{"compound": "Ga3CoB3", "space_group": "P-1", "method": "ML-DFT (r2SCAN)", "logarithmic derivative of the magnetic moment with respect to volume": 2.71}
{"compound": "CrSi4Pt", "space_group": "F-43m", "method": "ML-DFT (r2SCAN)", "logarithmic derivative of the magnetic moment with respect to volume": 2.85}
{"compound": "VF4", "space_group": "C2/c", "method": "ML-r2SCAN+U+rVV10", "logarithmic derivative of the magnetic moment with respect to volume": 0.06}
{"compound": "Ni9Sn14Pt22", "space_group": "R-3m, #166", "method": "ML-DFT (r2SCAN)", "logarithmic derivative of the magnetic moment with respect to volume": 3.94}
{"compound": "Sr2NiWO6", "space_group": "Fm-3m, #225", "method": "ML-r2SCAN+U", "logarithmic derivative of the magnetic moment with respect to volume": -0.02}
{"compound": "MnTi4S10", "space_group": "R3m, #160", "method": "ML-r2SCAN+rVV10", "logarithmic derivative of the magnetic moment with respect to volume": 0.29}
{"compound": "CaPtVO6", "space_group": "P3m1, #156", "method": "ML-DFT (r2SCAN)", "logarithmic derivative of the magnetic moment with respect to volume": 0.16}
{"compound": "La6MgCoIrPt", "space_group": "P1, #1", "method": "ML-DFT (r2SCAN)", "logarithmic derivative of the magnetic moment with respect to volume": 4.23}
{"compound": "AgNiRhF6", "space_group": "P312, #149", "method": "ML-r2SCAN+U", "logarithmic derivative of the magnetic moment with respect to volume": 0.02}
{"compound": "Zn2FeSi3O8", "space_group": "R-3m, #166", "method": "ML-r2SCAN+U", "logarithmic derivative of the magnetic moment with respect to volume": 0.04}
{"compound": "NbVCrTe6", "space_group": "P2/c, #13", "method": "ML-r2SCAN+rVV10", "logarithmic derivative of the magnetic moment with respect to volume": 0.41}
{"compound": "KHf2V3B2O14", "space_group": "C2", "method": "ML-r2SCAN+U", "logarithmic derivative of the magnetic moment with respect to volume": 0.20}
{"compound": "CaMnP4C2O16", "space_group": "P1, #1", "method": "ML-DFT (r2SCAN)", "logarithmic derivative of the magnetic moment with respect to volume": 0.11}
{"compound": "SrRh2IrO6", "space_group": "R3, #146", "method": "ML-DFT (r2SCAN)", "logarithmic derivative of the magnetic moment with respect to volume": 0.63}
{"compound": "SbIrAl2", "space_group": "Fm-3m, #225", "method": "ML-DFT (r2SCAN)", "logarithmic derivative of the magnetic moment with respect to volume": 1.59}
{"compound": "Co2Ni3In", "space_group": "P4mm, #99", "method": "ML-DFT (r2SCAN)", "logarithmic derivative of the magnetic moment with respect to volume": 0.57}
{"compound": "NiGa2SeO6", "space_group": "C2/c, #15", "method": "ML-r2SCAN+U", "logarithmic derivative of the magnetic moment with respect to volume": 0.06}
{"compound": "SiCu5", "space_group": "P4/mmm, #123", "method": "ML-DFT (r2SCAN)", "logarithmic derivative of the magnetic moment with respect to volume": 1.34}
{"compound": "AlIr2In4", "space_group": "R-3m", "method": "ML-DFT (r2SCAN)", "logarithmic derivative of the magnetic moment with respect to volume": 1.54}
{"compound": "C6H4CuN6O2", "space_group": "P21/m", "method": "ML-r2SCAN+rVV10", "logarithmic derivative of the magnetic moment with respect to volume": 0.01}
{"compound": "MgV2Ga4", "space_group": "I4/mmm, #139", "method": "ML-DFT (r2SCAN)", "logarithmic derivative of the magnetic moment with respect to volume": 1.89}
{"compound": "AgCu4Ta3O12", "space_group": "P-1", "method": "ML-r2SCAN+U", "logarithmic derivative of the magnetic moment with respect to volume": 0.14}
{"compound": "CuTeSF11", "space_group": "Immm, #71", "method": "ML-DFT (r2SCAN)", "logarithmic derivative of the magnetic moment with respect to volume": -0.02}
{"compound": "Nb2FeCu", "space_group": "P2_1/m, #11", "method": "ML-DFT (r2SCAN)", "logarithmic derivative of the magnetic moment with respect to volume": 2.58}